# A fitted model's guesses for real and hypothetical materials (not calculations)

Calculations on Cu₂Ta₃S₆ (space group P3m1, No. 156) with ML-r²SCAN+rVV10 yield a spin polarization of the current of -3 %.
Calculations on In₆GeBi₁₂Mo₂Au₄ (space group P3̄m1, No. 164) with ML-r²SCAN+rVV10 yield a lowest plasmon frequency of 12.8 eV.
Calculations on Mg2InBi3S8 (space group R-3m) with ML-DFT (r2SCAN) yield a magnetization M of 0.000 Bohr magnetons per atom.
Calculations on K2In2TeS3 (space group C2) with ML-r²SCAN+rVV10 yield a DOS-weighted average phonon frequency ωav of 151 cm-1.
With ML-DFT (r2SCAN), we obtain for ZnCo₂Ga₂ (space group P4/nmm, No. 129) an interband part of Im ε(ω) at a photon energy of 2 eV of 18.4.
Calculations on Sr₂PdIrO₆ (space group C2/m, No. 12) with ML-DFT (r2SCAN) yield a minimum phonon thermal conductivity of 0.93 W/m·K.
Calculations on NbMgSe₂ (space group Pnma, No. 62) with ML-DFT (r2SCAN) yield a ρλ of 67 ×10⁻¹⁶ Ω m².
Calculations on NbCuIn₂ (space group P4/mmm, No. 123) with ML-DFT (r2SCAN) yield a ρ × λ (best axis) of 19.1 ×10⁻¹⁶ Ω m².